Machine-learning estimates, not calculations

Within ML-estimated r2SCAN+rVV10, YbPd(111) on ilmenite-type CaSnO3(0001) (remark: this method failed a lab check: work of separation) is found to have a work of separation of 1.5 J m-2.

Within ML-estimated r2SCAN+rVV10, NdS2(100) on WSe2(0001) is found to have a work of separation of 0.4 J m-2.

Within ML-estimated r2SCAN+rVV10, Ti3B4(001) on hexagonal GaN(10-10) (remark: this method failed a lab check: work of separation) is found to have a work of separation of 2.6 J m-2.

Pmmn RuB2(001) on Pm-3m CoAl(100) was studied in ML-estimated r2SCAN+rVV10, where its work of separation equals 5.5 J m-2.